Machine-learning estimates, not calculations

Formula, Space group, Case, Functional, Remark, Result
ZrO2, P42/nmc, "interstitially diffusing S in the +2 charge state, tetragonal", ML-r2SCAN, -, kinetic barrier to long-range diffusion 1.36 eV
wurtzite GaN, -, empty Ga lattice site paired with substitutional Si on the N site at nearest-neighbour distance, ML-predicted HSE06, shallow levels aren't counted, CBM-referenced depth of ε(+1/0) 1.54 eV
monoclinic HfO2, -, Lu on Hf's site next to Re on Hf's site, surrogate HSE06, -, neutral binding energy 3.54 eV
silicon, -, Mn interstitial beside an Ag atom occupying a Si site, surrogate HSE06, shallow levels aren't counted, transition level below conduction band (+1/0) 0.81 eV
bixbyite In2O3, -, vanadium interstitial adjacent to gallium at the oxygen position, surrogate DFT-HSE06, shallow levels aren't counted, (+/2+) double donor level above the valence band 2.4 eV
beta-Ga2O3, C2/m, single F atom replacing O and a single Mn interstitial on neighbouring sites, surrogate HSE06, -, binding energy with pair and constituents neutral 0.08 eV
wurtzite ZnO, P63mc, Ga_O-Fe_i complex, ML-estimated HSE06, -, binding energy (positive if they attract) (Fermi level at the valence band's top) -1.8 eV
ZB GaAs, -, K on the Ga sublattice as a nearest neighbour of a single Y atom replacing Ga, ML-predicted HSE06, -, equilibrium binding energy at mid-gap 0 eV
4H-SiC, -, Sc on Si's site next to interstitial Cr, estimated HSE06, shallow levels aren't counted, transition level above valence band (+1/0) 1.58 eV
Y2O3, Ia-3, "interstitial Cl atom in charge state -1, bixbyite", ML-r2SCAN, -, migration energy 1.58 eV
alpha-quartz SiO2, P3221, Cr at an interstitial site paired with Li at an interstitial site at nearest-neighbour distance, surrogate HSE06, -, stabilization energy of the pair in Cr_i(0) + Li_i(+1) → Cr_i–Li_i(+1) 0.46 eV
Cu2O, Pn-3m, "migration of interstitial Pt, cuprite, charge +2", surrogate HSE06, -, migration enthalpy 1.06 eV